Neither calculated nor measured, every value below is a machine-learned model's estimate of what the named method would find. Some random noise has been added.

In surrogate HSE06, the binding energy (cost of moving the two defects far apart, all species neutral) associated with In0.5Ga0.5As, with In and Ga in alternate (001) planes (the real alloy is mostly random) with a single Zn atom replacing Ga sitting right next to substitutional Pd on the Ga site is 0.31 eV.
Density functional theory with surrogate HSE06 puts the binding energy (cost of moving the two defects far apart, all species neutral) for a pair of adjacent defects in TiO2 (P42/mnm) comprising a single O vacancy and interstitial O at 5.22 eV.
Surrogate HSE06 puts the neutral-pair binding energy for wurtzite ZnO with Se at a site normally held by O sitting right next to one N atom in an interstitial position at -0.2 eV.
We consider a single H atom replacing Se and Pt at an interstitial site in adjacent positions in the ZnSe (F-43m) lattice, for which the surrogate HSE06 defect-pair binding energy (all species neutral, positive for attraction) is 2.92 eV.
In the case of the first-neighbour pair formed by one Ta atom adsorbed on the sheet and Te substituting for Se in monolayer MoSe2, the binding energy (cost of moving the two defects far apart, all species neutral) from surrogate HSE06 is 0.32 eV.
Turning to one S atom in an interstitial position directly beside a single As atom replacing O in HfSiO4, the surrogate HSE06 pair binding strength (energy by which the neutral pair lies below its separate neutral constituents) amounts to about 2.9 eV.
The entry for the nearest-neighbour pair of substitutional Bi on the O site and C occupying one O site in Y2O3 (Ia-3) records the surrogate HSE06 pair binding strength (energy by which the neutral pair lies below its separate neutral constituents) as 2.46 eV.
What does surrogate HSE06 give for the binding energy of Na at an interstitial site taken up by a vacancy left by a missing Zn atom in zinc-blende ZnTe (remark: all defects neutral)? 2.8 eV.
Property: complex binding energy (sum of the two neutral formation energies minus that of the neutral pair); system: the Mn_i defect adjacent to a single Te atom replacing O in Hf0.5Zr0.5O2 in hafnia's polar orthorhombic form, with Hf and Zr in alternate (001) planes; surrogate HSE06 value: 0.6 eV.
The surrogate HSE06 data give the pair binding strength (energy by which the neutral pair lies below its separate neutral constituents) for the nearest-neighbour configuration of the In_Zn substitutional defect and a single Br atom replacing Te in zinc-blende ZnTe as 0.34 eV.
The surrogate HSE06 value of the binding energy (separated minus paired, all defects neutral) for the Co interstitial adjacent to a single O interstitial in zinc-blende GaP is 1.5 eV.
With the surrogate HSE06 functional, the defect binding energy (pair and separate parts all uncharged, positive means bound) for one vanadium atom adsorbed on the sheet next to a vacancy on the Te sublattice in monolayer MoTe2 works out to about 1.01 eV.
For the neutral binding energy (referenced to the two isolated neutral defects, positive if pairing is favoured) for Mg substituting for Si and an interstitial Cl atom in adjacent positions in the 3C-SiC lattice, the surrogate HSE06 value is 2.2 eV.
The surrogate HSE06 pairing energy (isolated neutral defects minus neutral pair, positive if bound) for the nearest-neighbour configuration of an interstitial Zr atom and interstitial Cl in 4H-SiC is about 2.75 eV.
For H substituting for Te and interstitial Fe on neighbouring sites in CdTe (F-43m), we find the surrogate HSE06 binding energy (energy released when two neutral defects form a neutral pair) to be about 1.7 eV.
At the surrogate HSE06 level, the pairing energy (isolated neutral defects minus neutral pair, positive if bound) for the O adatom directly beside substitutional B on the Mo site in monolayer MoSe2 is 1.8 eV.
Density functional theory with surrogate HSE06 puts the neutral binding energy (referenced to the two isolated neutral defects, positive if pairing is favoured) for interstitial B adjacent to interstitial Na in ZnO at 0.6 eV.
The surrogate HSE06 functional places the binding energy (neutral pair relative to its separate neutral parts, positive if bound) for Au occupying one Zn site next to the Cr interstitial in crystalline InGaZnO4, with Ga and Zn ordered in rows at 3.9 eV.
